Estimated by a model fitted to DFT

ML-HSE06 run on rhombohedral LaAlO3, first-neighbour pair formed by the Na_i defect and Zn substituting for La finished: charge-conserving binding energy for Zn_La(+1) + Na_i(+1) → Zn_La–Na_i(+2) = 0.53 eV
estimated HSE06 run on cubic Sc2O3, substitutional F on the O site adjacent to N at a site normally held by O finished: binding energy (positive if they attract) (F_O(+1) + N_O(0) → F_O–N_O(+1)) = 0.05 eV